Within ML-HSE06, amorphous Si54Al28La18 oxynitride with 33% N (remark: a learned potential made the glass) is found to have a predicted band gap (tail states included) of 4.33 eV.
amorphous Si–Sc–La–O–N (22.2 at.% Si, 10.5 at.% Sc, 6.2 at.% La, 44.6 at.% O and 16.5 at.% N) was studied in ML-r2SCAN (remark: a learned potential made the glass), where its predicted band gap (tail states included) equals 3.29 eV.
Within ML-r2SCAN, amorphous Si–Mg–O (27.3 at.% Si, 9.1 at.% Mg and 63.6 at.% O) (remark: a learned potential made the glass) is found to have a predicted band gap (tail states included) of 4.46 eV.
Within ML-HSE06, amorphous SiAsSe (atomic ratio Si:As:Se = 18:33:49) (remark: a learned potential made the glass) is found to have a predicted electronic band gap ignoring tail states of 2.39 eV.